At the ML model of a dielectric-dependent hybrid + spin-orbit coupling level, the Ba0.5Pb0.5TiO3/SrTiO3 heterojunction on AgNbO3(001) (remark: this method failed a lab check) shows a hole barrier from the first layer into the second of 0.71 eV.

According to an ML model of a dielectric-dependent hybrid + spin-orbit coupling, the LaGaO3/NaSbO3 heterojunction on La0.5Bi0.5ScO3(001) (remark: this method failed a lab check) has a hole barrier from the first layer into the second of 0.52 eV.

At the ML model of a dielectric-dependent hybrid + spin-orbit coupling level, LaSc0.75In0.25O3/SrSn0.25Ti0.75O3 on LaInO3(001) (remark: this method failed a lab check) shows a hole barrier from the first layer into the second of -0.21 eV.

According to an ML model of a dielectric-dependent hybrid + spin-orbit coupling, β-Al0.75In0.5Ga0.75O3/β-Al1.25In0.25Ga0.5O3 on β-Ga2O3(010) (remark: this method failed a lab check) has a hole barrier from the first layer into the second of 0.18 eV.

At the ML model of a dielectric-dependent hybrid + spin-orbit coupling level, the LaAl0.75Y0.25O3/PbTiO3 heterojunction on BaHf0.25Ti0.75O3(001) (remark: this method failed a lab check) shows a hole barrier from the first layer into the second of -1.09 eV.

At the ML model of a dielectric-dependent hybrid + spin-orbit coupling level, the KTaO3/Ba0.5Ca0.5Sn0.75Ti0.25O3 heterojunction on KTaO3(001) (remark: this method failed a lab check) shows a hole barrier from the first layer into the second of 0.24 eV.

At the ML model of a dielectric-dependent hybrid + spin-orbit coupling level, the PbHfO3/SrHfO3 heterojunction on Sr0.5Ca0.5HfO3(001) (remark: this method failed a lab check) shows a hole barrier from the first layer into the second of 1.26 eV.

At the ML model of a dielectric-dependent hybrid + spin-orbit coupling level, the KNbO3/CaZrO3 heterojunction on K0.5Ag0.5NbO3(001) (remark: this method failed a lab check) shows a hole barrier from the first layer into the second of 0.44 eV.

According to an ML model of a dielectric-dependent hybrid + spin-orbit coupling, the β-YGaO3/β-Al1.25In0.25Ga0.5O3 heterojunction on β-Al1.25In0.25Ga0.5O3(001) (remark: this method failed a lab check) has a hole barrier from the first layer into the second of 0.21 eV.

According to an ML model of a dielectric-dependent hybrid + spin-orbit coupling, the LaAl0.25In0.75O3/Sr0.5Pb0.5TiO3 heterojunction on BaZr0.25Ge0.75O3(001) (remark: this method failed a lab check) has a hole barrier from the first layer into the second of -0.78 eV.

At the ML model of a dielectric-dependent hybrid + spin-orbit coupling level, the β-AlGaO3/β-Al0.75In0.5Ga0.75O3 heterojunction on β-Ga2O3(001) (remark: this method failed a lab check) shows a hole barrier from the first layer into the second of -0.24 eV.

At the ML model of a dielectric-dependent hybrid + spin-orbit coupling level, the β-Al0.75In0.5Ga0.75O3/β-Ga2O3 heterojunction on β-Al1.25In0.25Ga0.5O3(010) (remark: this method failed a lab check) shows a hole barrier from the first layer into the second of 0.10 eV.

At the ML model of a dielectric-dependent hybrid + spin-orbit coupling level, β-Ga2O3/β-AlGaO3 on β-Al0.5In0.5GaO3(010) (remark: this method failed a lab check) shows a hole barrier from the first layer into the second of 0.02 eV.

At the ML model of a dielectric-dependent hybrid + spin-orbit coupling level, Ba0.5Sr0.5TiO3/Ba0.5Sr0.5HfO3 on Na0.5Ag0.5TaO3(001) (remark: this method failed a lab check) shows a hole barrier from the first layer into the second of 0.72 eV.

According to an ML model of a dielectric-dependent hybrid + spin-orbit coupling, K0.5Ag0.5NbO3/PbZrO3 on BaTiO3(001) (remark: this method failed a lab check) has a hole barrier from the first layer into the second of -0.47 eV.

According to an ML model of a dielectric-dependent hybrid + spin-orbit coupling, the β-Al1.5In0.25Ga0.25O3/β-Al0.75Ga1.25O3 heterojunction on β-Al1.25Ga0.75O3(001) (remark: this method failed a lab check) has a hole barrier from the first layer into the second of -0.17 eV.